Rough figures, taken from calculations and perturbed at random.

What does approximate PBE0 give for the association energy for C$_{\mathrm{O}}^{+4}$ + Sc$_{\mathrm{Hf}}^{-1}$ → (C$_{\mathrm{O}}$–Sc$_{\mathrm{Hf}}$)$^{+3}$ (> 0 is attractive) of the scandium–carbon complex (Sc$_{\mathrm{Hf}}$–C$_{\mathrm{O}}$) in HfZrO$_{4}$ (Pc, ordered mixed crystal) (remark: the host may rearrange around C_O–Sc_Hf(+3); the host may rearrange around C_O(+4))? 0.9 eV.
Q: What is the approximate HSE06 association energy for La$_{\mathrm{Hf}}^{+1}$ + Sc$_{\mathrm{Hf}}^{0}$ → (La$_{\mathrm{Hf}}$–Sc$_{\mathrm{Hf}}$)$^{+1}$ (> 0 is attractive) for the scandium–lanthanum complex (Sc$_{\mathrm{Hf}}$–La$_{\mathrm{Hf}}$) in HfZrO$_{4}$ (Pc, ordered mixed crystal) (remark: the host may rearrange around La_Hf–Sc_Hf(+1); the host may rearrange around La_Hf(+1))? A: about 0.6 eV.
The approximate PBE0 functional places the association energy for B$_{\mathrm{Al}}^{+1}$ + C$_{\mathrm{N}}^{+1}$ → (B$_{\mathrm{Al}}$–C$_{\mathrm{N}}$)$^{+2}$ (> 0 is attractive) for the carbon–boron complex (C$_{\mathrm{N}}$–B$_{\mathrm{Al}}$) in AlN at 1.99 eV.
The association energy for N$_{\mathrm{O}}^{+2}$ + Vac$_{\mathrm{Y}}^{0}$ → (N$_{\mathrm{O}}$–Vac$_{\mathrm{Y}}$)$^{+2}$ (> 0 is attractive) for the vacancy–nitrogen complex (Vac$_{\mathrm{Y}}$–N$_{\mathrm{O}}$) in cubic Y$_{2}$O$_{3}$ (Ia-3), according to approximate HSE06, is about 5.80 eV.
